CdAuSb in F-43m, cubic by ML-r2SCAN -> resistivity at 300 K 22 μΩ cm
Zn3Zr2 in Fdd2, orthorhombic by ML-r2SCAN -> resistivity at 300 K 81 μΩ cm
SnInSc in Cmcm, orthorhombic by ML-r2SCAN -> resistivity at 300 K 22 μΩ cm
Pt3RhMo in Cm, monoclinic by ML-PBEsol -> resistivity at 300 K 37 μΩ cm
Ge3MoN4 in C2, monoclinic by ML-PBEsol -> resistivity at 300 K 38 μΩ cm
ZnHf5Se in P4/mmm, tetragonal by ML-r2SCAN -> resistivity at 300 K 57 μΩ cm
In3IrLa4 in P4/mmm, tetragonal by ML-PBEsol -> resistivity at 300 K 63 μΩ cm
CoTmGe3 in Cmmm, orthorhombic by ML-r2SCAN -> resistivity at 300 K 46 μΩ cm
MoNiP8 in P-31c by ML-r2SCAN -> resistivity at 300 K 59 μΩ cm
Mn2B in P-1, triclinic by ML-r2SCAN -> resistivity at 300 K 77 μΩ cm
ScZrGe2 in Amm2 by ML-PBEsol+SOC -> resistivity at 300 K 30 μΩ cm
CoBaS3 in Pm-3m, cubic by ML-PBEsol -> resistivity at 300 K 58 μΩ cm